These calculated values have been blurred a little, so none is exact

1. bulk 2H-WSe2, interstitial N atom in charge state -1: approximate r2SCAN migration energy (within the (0 0 1) plane) 2.73 eV
2. GaN (P63mc), interstitial W [+2], wurtzite, unpaired electrons: 2: approximate r2SCAN energy barrier for diffusion (excluding formation) (within the (0 0 1) plane) 0.95 eV
3. Si2N2O (Cmc21), interstitially diffusing Ta [+2], orthorhombic, unpaired electrons: 3: approximate r2SCAN migration barrier (along [0 0 1]) 0.97 eV
4. La2O3 (P-3m1), interstitial Cr diffusion, hexagonal, charge +3, unpaired electrons: 3: approximate r2SCAN (remark: The lowest form's or the saddle's largest moves, in the smaller cell and then in HSE06, add up to over 0.8 Å, so HSE06's value is less sure) migration enthalpy (within the (0 0 1) plane) 1.53 eV
5. SiO2 (P3221), P migration by the interstitial mechanism, α-quartz, charge -1: approximate HSE06 long-range migration barrier (along [0 0 1]) 1.46 eV
6. rutile SnO2, Ge interstitial with charge +4: approximate r2SCAN migration barrier (along [0 0 1]) 0.52 eV
7. α-Al2O3, Li on interstitial sites, q = +1: approximate r2SCAN migration energy (within the (0 0 1) plane) 2.8 eV
8. GaSb (F-43m), -1 state of F_int, zinc-blende: approximate r2SCAN migration enthalpy (in all three dimensions) 1.01 eV
9. NiSi (Pnma), Co_Ni bound to a nearest-neighbour Ni vacancy, orthorhombic: approximate r2SCAN energy barrier for diffusion (excluding formation) (along [0 1 0]) 2.07 eV
10. wurtzite AlN, In_Al–V_Al pair in the -3 charge state: approximate r2SCAN migration barrier (within the (0 0 1) plane) 2.44 eV
11. rhombohedral YOF, interstitial Fe atoms [+1], unpaired electrons: 3: approximate r2SCAN hopping barrier for long-range diffusion (within the (0 0 1) plane) 2.79 eV
12. MoS2, Fe atom at an interstitial site in charge state +1, bulk 2H, unpaired electrons: 3: approximate r2SCAN activation energy for migration (within the (0 0 1) plane) 0.34 eV
13. HfZrO4 (Pc), +1 state of In(i), ordered ferroelectric: approximate r2SCAN hopping barrier for long-range diffusion (along [1 0 0]) 1.34 eV
14. GaAs (F-43m), Zn_Ga-V_Ga pair, q = -4, zinc-blende: approximate HSE06 (remark: The guest and the vacancy have formal charges of one sign, so they may repel, and be kept together only by the definition) migration barrier (in all three dimensions) 1.89 eV
15. ZrO2, +3 state of interstitial N atoms, tetragonal: approximate HSE06 (remark: The lowest form's or the saddle's largest moves, in the smaller cell and then in HSE06, add up to over 0.8 Å, so HSE06's value is less sure) kinetic barrier to long-range diffusion (in all three dimensions) 1.51 eV
16. silicon, +1 state of mobile interstitial Al: approximate HSE06 migration barrier (at least along [1 0 -1]) 1.21 eV